Machine-learning estimates, not calculations

We ran ML-estimated r2SCAN+rVV10 on IrSi(010) with a Pd(100) overlayer and found that its work of separation is 4.06 J/m².
We ran ML-estimated r2SCAN+rVV10 on NaF(100) with a Rh(111) overlayer (remark: this method failed a lab check: work of separation) and found that its work of separation is 0.41 J/m².
When Bi4O7(010) with a Bi(0001) overlayer is calculated with ML-estimated r2SCAN+rVV10 (remark: this method failed a lab check: work of separation), the work of separation is 0.27 J/m².
When TmOI(001) with a ZrPtGe(100) overlayer is calculated with ML-estimated r2SCAN+rVV10 (remark: this method failed a lab check: work of separation), the work of separation is 1.15 J/m².
When Zr3Si(100) with a Cr(100) overlayer is calculated with ML-estimated r2SCAN+rVV10, the work of separation is 2.94 J/m².
We ran ML-estimated r2SCAN+rVV10 on ScS(100) with a CuAl2(101) overlayer and found that its work of separation is 1.16 J/m².
When KErTe2(0001) with a Cd2GeAs4(100) overlayer is calculated with ML-estimated r2SCAN+rVV10, the work of separation is 0.33 J/m².
We ran ML-estimated r2SCAN+rVV10 on Fm-3m Ni(111) on Cmc21 Si2N2O(010) (remark: this method failed a lab check: work of separation) and found that its work of separation is 2.31 J/m².